Crystal  Symmetry  Functional  Remark  Result
a-Ge<sub>0.34</sub>Si<sub>0.11</sub>Sb<sub>0.23</sub>Te<sub>0.32</sub>  -  ML-r²SCAN  a learned potential made the glass  static dielectric constant 26.8
gold indium hafnium oxide (AuInHfO<sub>5</sub>)  P2<sub>1</sub>2<sub>1</sub>2<sub>1</sub>  ML-r²SCAN  -  shear elastic modulus 54 GPa
intermetallic NbMo<sub>4</sub>Ir<sub>5</sub>  P4/mmm  ML-r²SCAN  -  formation enthalpy -0.37 eV per atom
Pb<sub>3</sub>Cd<sub>8</sub>Zn<sub>4</sub>SnSe<sub>16</sub>  I-4  ML-HSEsol  -  predicted band gap E<sub>g</sub> 0.94 eV
zirconium niobium silicide (ZrNbSi)  Amm2  ML-r²SCAN  -  formation enthalpy -0.70 eV per atom
dysprosium sulfide (Dy<sub>11</sub>S<sub>16</sub>)  P2<sub>1</sub>2<sub>1</sub>2  ML-r²SCAN  -  room-temperature resistivity 107 μΩ·cm
In0.9375Ga0.0625As/In0.5Ga0.5As on InAs(001)  -  ML-HSE06 + spin-orbit coupling  this method failed a lab check  barrier height for holes going from In<sub>0.9375</sub>Ga<sub>0.0625</sub>As to In<sub>0.5</sub>Ga<sub>0.5</sub>As -0.15 eV
LaAgAu2Zn4  R-3m  ML-r²SCAN  -  predicted band gap E<sub>g</sub> 0.00 eV